Surrogate-model predictions

* hexagonal BN, complex of Hf at a B site and a S atom occupying a N site: surrogate HSE06 binding energy for all-neutral constituents 2.67 eV
* monoclinic ZrO2, W_Zr substitutional defect paired with La substituting for Zr at nearest-neighbour distance: ML-estimated HSE06 reaction energy gain for La_Zr(-1) + W_Zr(+1) → La_Zr–W_Zr(0) 0.42 eV
* ferroelectric orthorhombic hafnium dioxide, K interstitial defect complexed with a vanadium interstitial defect: estimated HSE06 hybrid DFT pair binding energy (energy cost of separating the pair) for Fermi level at the host's own trapped hole's level -0.28 eV
* beta-Si3N4, complex of Sb at a Si site and an O_i interstitial: ML-predicted HSE06 binding energy (positive if they attract) (between neutral defects) 2.74 eV
* c-Si, complex formed by a substitutional Ga impurity and a vanadium interstitial: estimated HSE binding energy (positive if they attract) (Ga_Si(-1) + vanadium_i(+1) → Ga_Si–vanadium_i(0)) 0.66 eV
* 4H-SiC (P63mc), P on C's site next to vanadium (V, which isn't a vacancy) on C's site: ML-estimated HSE binding energy of the complex (P_C⁺¹ + vanadium_C⁺¹ -> (P_C–vanadium_C)⁺², > 0 is attractive) -0.29 eV
* zinc-blende GaAs, 1NN complex of Si on the As sublattice with N at an interstitial site: ML-predicted HSE06 pair binding energy for a Fermi level at the valence band's top 1.05 eV
* wurtzite GaN (P63mc), nearest-neighbour pair of Cd substituting for Ga and Mn at an interstitial site: ML-predicted HSE06 binding energy of the complex formed via Cd_Ga(-1) + Mn_i(+2) → Cd_Ga–Mn_i(+1) 1.48 eV
* rhombohedral perovskite LaAlO3, Ta on La's site next to Zr on La's site: ML-HSE06 charge-conserving binding energy for Ta_La(+2) + Zr_La(+1) → Ta_La–Zr_La(+3) 0.09 eV
* α-quartz SiO2, one C atom in an interstitial position and Sr on the Si sublattice on neighbouring sites: surrogate HSE06 E_B (neutral) 4.96 eV
* wurtzite AlN, nearest-neighbor pair of interstitial lithium and magnesium on the aluminum site: ML-HSE06 binding energy (positive if they attract) (Mg_Al(0) + Li_i(+1) → Mg_Al–Li_i(+1)) 0.3 eV
* rutile GeO2, Ti substituting for Ge as a nearest neighbour of a vacant Ge site: ML-predicted HSE06 energy gain upon Ti_Ge(0) + v_Ge(-2) → Ti_Ge–v_Ge(-2) 0.51 eV
* monoclinic Ga2O3, C_i-Cr_i complex: ML-predicted HSE06 binding energy for C_i(+1) + Cr_i(+2) → C_i–Cr_i(+3) -0.46 eV
* InGaZnO4 (P2/m), single In interstitial immediately neighbouring a single Al atom replacing Ga, an ordered alloy: ML-estimated HSE06 charge-neutral pair binding energy 0.12 eV
* diamond-cubic Ge, complex of an As_Ge substitution and an extra, interstitial lithium atom: ML-estimated HSE06 binding energy (positive if they attract) (between neutral defects) 0.05 eV
* rutile SnO2 (P42/mnm), Zn substituting for Sn directly beside Ba occupying one Sn site: ML-HSE06 charge-neutral pair binding energy 1.86 eV